# Values estimated by a neural network for possibly hypothetical materials

formula, method, remark, static relative permittivity εr
melt-quenched amorphous Nb14.7La13.7Al5.8O65.9, ML-r²SCAN, a learned potential made the glass, 21
amorphous Si85Cu13Sr2 oxide, ML-r²SCAN, a learned potential made the glass, 4.5
melt-quenched amorphous In17Sn7.8Ga5.7W5O64.5, ML-r²SCAN, a learned potential made the glass, 15
melt-quenched amorphous GeTeSe (atomic ratio Ge:Te:Se = 25:22:53), ML-r²SCAN, a learned potential made the glass, 11
melt-quenched amorphous InGeSe (atomic ratio In:Ge:Se = 26:15:59), ML-r²SCAN, a learned potential made the glass, 16
melt-quenched amorphous Si17.5Na14.3Zr7.3Al1.6O59.3, ML-r²SCAN, a learned potential made the glass, 8
amorphous B33In29Sn23Al15 oxide, ML-r²SCAN, a learned potential made the glass, 11
melt-quenched amorphous SiAsS (atomic ratio Si:As:S = 41:21:38), ML-r²SCAN, a learned potential made the glass, 8
melt-quenched amorphous AlAsSe (atomic ratio Al:As:Se = 22:19:59), ML-r²SCAN, a learned potential made the glass, 10
melt-quenched amorphous La25.1Sr13Zr3.8O58.2, ML-r²SCAN, a learned potential made the glass, 22
amorphous In32Sn17S33Se18, ML-r²SCAN, a learned potential made the glass, 26
melt-quenched amorphous Si23.7Zr9.7O66.7, ML-r²SCAN, a learned potential made the glass, 6.6
amorphous Hf66Al20Si14 oxynitride with 37% N, ML-r²SCAN, a learned potential made the glass, 18
amorphous In50Ga33Ge17 oxide, ML-r²SCAN, a learned potential made the glass, 13
92.5SiO2–4.3La2O3–3.2P2O5 glass (mol%), ML-r²SCAN, a learned potential made the glass, 4.9
melt-quenched amorphous Ta19.5Hf5.7Si4.8O69.9, ML-r²SCAN, a learned potential made the glass, 15
amorphous Hf48Zr27Te25 oxide, ML-r²SCAN, a learned potential made the glass, 19
amorphous Ge23Te60As17, ML-r²SCAN, a learned potential made the glass, 23
amorphous H57Zr38N5 at 2.091 g/cm³, ML-r²SCAN, a learned potential made the glass, 17
amorphous Zn56Ga24In20 oxide, ML-r²SCAN, a learned potential made the glass, 13
melt-quenched amorphous InTeSeS (atomic ratio In:Te:Se:S = 17:25:43:15), ML-r²SCAN, a learned potential made the glass, 22
melt-quenched amorphous Sn15.2In14Al7.8O63, ML-r²SCAN, a learned potential made the glass, 14
"melt-quenched amorphous Mg–Si–O–N (23.9 at.% Mg, 21.2 at.% Si, 32.4 at.% O and 22.5 at.% N)", ML-r²SCAN, a learned potential made the glass, 9
amorphous Zr47Al26S15Se12, ML-r²SCAN, a learned potential made the glass, 18
melt-quenched amorphous Ge21.3Hf7Zr5O66.7, ML-r²SCAN, a learned potential made the glass, 11
amorphous Si57Al19B14Sr10 oxynitride with 62% N, ML-r²SCAN, a learned potential made the glass, 8
amorphous Ti57Ge30Nb13 oxide, ML-r²SCAN, a learned potential made the glass, 18
melt-quenched amorphous InGeSe (atomic ratio In:Ge:Se = 6:29:65), ML-r²SCAN, a learned potential made the glass, 10
amorphous N80Y14Lu6 oxide, ML-r²SCAN, a learned potential made the glass, 8
amorphous Ni49Sc32Ge19 oxide, ML-r²SCAN, a learned potential made the glass, 14
melt-quenched amorphous Ga31.6Ge4.7Al2.7O60.9, ML-r²SCAN, a learned potential made the glass, 11
"melt-quenched amorphous Si–W–O–N (23.2 at.% Si, 8.2 at.% W, 63.8 at.% O and 4.8 at.% N)", ML-r²SCAN, a learned potential made the glass, 5.5